Task: estimate the ML-HSE result for I on Te's site in Cd4Te3S (Pmm2) (remark: further charges may be stable).
Answer: charge-state transition level (0/+) referenced to the VBM 1.34 eV